ML-evGW0 predicts that MgGa2GeN4 (Pmn21) has a predicted band gap Eg of 4.19 eV.

ML-HSE06+D3 gives orthorhombic ClGaS (No. 58) a predicted band gap Eg of 4.37 eV.